Estimates for ideal, clean interfaces

## R3m InSe(0001) with a Pnnm Zr$_{2}$Se(010) overlayer
ML-predicted r²SCAN+rVV10 results
remark: this method failed a lab check: work of separation
work of separation: 1.65 J/m²

## C2/m Gd$_{3}$BiO$_{3}$(100) with a Fm$\bar{3}$m Cu(100) overlayer
ML-predicted r²SCAN+rVV10 results
remark: this method failed a lab check: work of separation
work of separation: 1.52 J/m²

## rutile-type CoF2(110) with a rhombohedral BaSnF6(11-20) overlayer
ML-predicted r²SCAN+rVV10 results
work of separation: 0.85 J/m²

## Pd(111) on B-terminated TaB$_{2}$(0001)
ML-predicted r²SCAN+rVV10 results
remark: this method has passed no lab check, and failed one on pairs that react
work of separation: 3.92 J/m²

## Fm-3m Ag(110) on R-3m KSmS2(10-14)
ML-predicted r²SCAN+rVV10 results
remark: this method failed a lab check: work of separation
work of separation: 0.91 J/m²

## Cmce P(010) with a Cmcm BaPd(010) overlayer
ML-predicted r²SCAN+rVV10 results
remark: this method failed a lab check: work of separation
work of separation: 1.05 J/m²

## I4/mmm MoSi2(001) on Fm-3m YSb(100)
ML-predicted r²SCAN+rVV10 results
work of separation: 1.53 J/m²

## Pnma YScO$_{3}$(001) with a Fm$\bar{3}$m Ca(100) overlayer
ML-predicted r²SCAN+rVV10 results
remark: this method failed a lab check: work of separation
work of separation: 1.27 J/m²

## Pnna BiTaO$_{4}$(010) with a Pna2$_{1}$ CdP$_{2}$(110) overlayer
ML-predicted r²SCAN+rVV10 results
work of separation: 0.77 J/m²

## I$\bar{4}$2d ZnSiAs$_{2}$(100) with a Pm$\bar{3}$m VIr$_{3}$(110) overlayer
ML-predicted r²SCAN+rVV10 results
remark: this method failed a lab check: work of separation
work of separation: 3.13 J/m²

## Pm$\bar{3}$m Cu$_{3}$Au(111) with a P6$_{3}$/mmc Ru(0001) overlayer
ML-predicted r²SCAN+rVV10 results
work of separation: 4.11 J/m²

## Amm2 La$_{4}$O$_{4}$Se$_{3}$(110) with a P$\bar{3}$m1 HfS$_{2}$(0001) overlayer
ML-predicted r²SCAN+rVV10 results
work of separation: 0.46 J/m²